Machine-learning estimates, not calculations

ML-estimated r2SCAN+rVV10 run on Fm-3m Pt(100) on P63mc InN(11-20) (remark: this method failed a lab check: work of separation) finished: work of separation = 2.69 J/m²
ML-estimated r2SCAN+rVV10 run on Ag(111) coating on BaO-ended cubic perovskite-structured BaTiO₃(001) (remark: this method failed a lab check: a work of adhesion's change between two substrates) finished: work of separation = 0.61 J/m²
ML-estimated r2SCAN+rVV10 run on Cr₂AlC(101̄0) (P6₃/mmc)/FeCo(110) (Pm3̄m) interface finished: work of separation = 3.08 J/m²
ML-estimated r2SCAN+rVV10 run on Immm Na2PtO2(010) on P-3m1 Tm2O2S(0001) finished: work of separation = 1.1 J/m²
ML-estimated r2SCAN+rVV10 run on MgPd(111) (Pm3̄m)/Ga(100) (Cmce) interface finished: work of separation = 2.78 J/m²
ML-estimated r2SCAN+rVV10 run on InAs(110) (F4̄3m)/ZrO₂(110) (Fm3̄m) interface finished: work of separation = 0.84 J/m²
ML-estimated r2SCAN+rVV10 run on Mo₂C(010) (Pbcn)/TaSi₂(101̄1) (P6₄22) interface finished: work of separation = 4.15 J/m²
ML-estimated r2SCAN+rVV10 run on Ti(0001) coating on andalusite-structured Al₂SiO₅(001) (remark: this method failed a lab check: a work of adhesion's change between two substrates) finished: work of separation = 2.17 J/m²
ML-estimated r2SCAN+rVV10 run on LaInO₃(001) (Pnma)/LaYO₃(100) (Pnma) interface finished: work of separation = 2.44 J/m²
ML-estimated r2SCAN+rVV10 run on Co₂AlSi₂(112̄0) (P3̄m1)/RbLaSe₂(101̄4) (R3̄m) interface (remark: this method failed a lab check: work of separation) finished: work of separation = 0.82 J/m²
ML-estimated r2SCAN+rVV10 run on ScNi₂(110) (Fd3̄m)/Nb(110) (Im3̄m) interface finished: work of separation = 4.27 J/m²
ML-estimated r2SCAN+rVV10 run on TbAs(100) (Fm3̄m)/AgAlO₂(101̄0) (P6₃/mmc) interface (remark: this method failed a lab check: work of separation) finished: work of separation = 0.97 J/m²
ML-estimated r2SCAN+rVV10 run on P63/mmc TaS2(0001) on P63/mmc K3P(10-10) (remark: this method failed a lab check: work of separation) finished: work of separation = 0.92 J/m²
ML-estimated r2SCAN+rVV10 run on CaF₂(110) (Fm3̄m)/NaScO₂(0001) (R3̄m) interface finished: work of separation = 1.08 J/m²
ML-estimated r2SCAN+rVV10 run on R-3m SnSb2Te4(0001) on C2/c BiVO4(010) finished: work of separation = 0.31 J/m²
ML-estimated r2SCAN+rVV10 run on I-42d AgInS2(110) on Fd-3m MgAl2O4(110) finished: work of separation = 1.01 J/m²
ML-estimated r2SCAN+rVV10 run on LaAlO₃(101̄4) (R3̄c)/HoNiSb(110) (F4̄3m) interface finished: work of separation = 1.37 J/m²
ML-estimated r2SCAN+rVV10 run on P213 PdGa(100) on P63mc MgTe(11-20) (remark: this method failed a lab check: work of separation) finished: work of separation = 0.77 J/m²
ML-estimated r2SCAN+rVV10 run on CuAu(110) (P4/mmm)/Zr₅Si₃(101̄0) (P6₃/mcm) interface finished: work of separation = 3.48 J/m²
ML-estimated r2SCAN+rVV10 run on R3m RbIO3(11-20) on Pbam Bi2Al4O9(010) finished: work of separation = 0.25 J/m²
ML-estimated r2SCAN+rVV10 run on BaO(100) (Fm3̄m)/PbTe(110) (Fm3̄m) interface finished: work of separation = 0.48 J/m²
ML-estimated r2SCAN+rVV10 run on Li(110) coating on rock salt-structured NbN(001) (remark: this method has passed no lab check, and failed one on pairs that react) finished: work of separation = 1.68 J/m²
ML-estimated r2SCAN+rVV10 run on ThRh₃(111) (Pm3̄m)/PtSb(101̄0) (P6₃/mmc) interface finished: work of separation = 2.51 J/m²
ML-estimated r2SCAN+rVV10 run on HoS(100) (Fm3̄m)/Sr₂NI(112̄0) (R3̄m) interface (remark: this method failed a lab check: work of separation) finished: work of separation = 0.85 J/m²